ML-r2SCAN+rVV10 gives the L21 Co₂FeAl (110)/rhombohedral Y₂C (10-14) interface (remark: this method failed a lab check) a work of separation W_sep of 2.60 J m⁻².